Surrogate-model predictions

baddeleyite-structured ZrO2(001) covered by Os(0001) | estimated r2SCAN+rVV10 (remark: this method failed a lab check: a work of adhesion's change between two substrates) | work of separation (WoS) 1.66 J/m²
cubic YMg(111) deposited on cubic ScPd3(100) | estimated r2SCAN+rVV10 | work of interfacial separation 3.34 J/m²
cubic YPt3(111) deposited on face-centered cubic Au(100) | estimated r2SCAN+rVV10 | work of interfacial separation 2.92 J/m²
cubic PbTiO3(100) deposited on cubic CsCl(110) | estimated r2SCAN+rVV10 | work of interfacial separation 0.61 J/m²
P4/mmm TaRu(101) on Pm-3m ScAl3(111) | estimated r2SCAN+rVV10 | work of interfacial separation 3.54 J/m²
body-centered cubic Nb(100) deposited on rhombohedral ScAlCO(01-12) | estimated r2SCAN+rVV10 (remark: this method failed a lab check: work of separation) | work of interfacial separation 2.72 J/m²
anosovite-type Ta3N5(110) deposited on pyroxene-type BiGaO3(010) | estimated r2SCAN+rVV10 | work of interfacial separation 0.79 J/m²
hexagonal NdGa2(0001) deposited on face-centered cubic Pd(110) | estimated r2SCAN+rVV10 | work of interfacial separation 4.27 J/m²
Pm-3m ScAl3(100) on P212121 BeO2H2(001) | estimated r2SCAN+rVV10 (remark: this method failed a lab check: work of separation) | work of interfacial separation 0.58 J/m²
TiSi2(001) [Cmcm] deposited on rhombohedral Ba2NF(0001) | estimated r2SCAN+rVV10 (remark: this method failed a lab check: work of separation) | work of interfacial separation 1.08 J/m²
Pm-3n V3Sb(110) on Fm-3m KI(110) | estimated r2SCAN+rVV10 (remark: this method failed a lab check: work of separation) | work of interfacial separation 0.89 J/m²
SrF2(110) covered by CuZn(110) | estimated r2SCAN+rVV10 (remark: this method failed a lab check: a work of adhesion's change between two substrates) | work of separation (WoS) 0.4 J/m²